Machine-learning estimates, not calculations

- hexagonal niobium disilicide (0001)/tetragonal lead titanate (100): ML-estimated r2SCAN+rVV10 (remark: this method failed a lab check: work of separation) work of separation per unit area 1.64 J m⁻²
- tetragonal barium titanate (100)/cubic lead titanate (100): ML-estimated r2SCAN+rVV10 work of separation per unit area 2.45 J m⁻²
- tetragonal Mn3Ga (001)/cubic cesium auride (100): ML-estimated r2SCAN+rVV10 (remark: this method failed a lab check: work of separation) work of separation per unit area 1.17 J m⁻²
- D03 LaMg3 (111)/cubic Co2MnSi (111): ML-estimated r2SCAN+rVV10 work of separation per unit area 3.23 J m⁻²
- cubic ScPt3 (110)/tetragonal Ba2Nb5O9 (001): ML-estimated r2SCAN+rVV10 work of separation per unit area 1.94 J m⁻²
- fcc copper (100)/orthorhombic hafnium monosilicide (110): ML-estimated r2SCAN+rVV10 work of separation per unit area 3.05 J m⁻²
- Im-3m Ta(110) on P63/mcm Ti5Si3(10-10): ML-estimated r2SCAN+rVV10 work of separation per unit area 4.51 J m⁻²
- F-43m CdSe(110) on P-1 HfZrO4(001) [baddeleyite (001)]: ML-estimated r2SCAN+rVV10 work of separation per unit area 0.57 J m⁻²
- Ta-terminated ε-Fe2N-structured ditantalum nitride (0001)/rhodium (001) interface: ML-estimated r2SCAN+rVV10 (remark: this method has passed no lab check, and failed one on pairs that react) interface separation energy 7.03 J m⁻²
- Fm-3m ScSb(100) on P63/mmc MnAs(10-10): ML-estimated r2SCAN+rVV10 work of separation per unit area 0.95 J m⁻²
- D8m pentavanadium trisilicide (110)/tetragonal molybdenum dioxide (100): ML-estimated r2SCAN+rVV10 work of separation per unit area 3.46 J m⁻²
- tetragonal titanium aluminide (101)/rock-salt lithium fluoride (100): ML-estimated r2SCAN+rVV10 (remark: this method failed a lab check: work of separation) work of separation per unit area 0.56 J m⁻²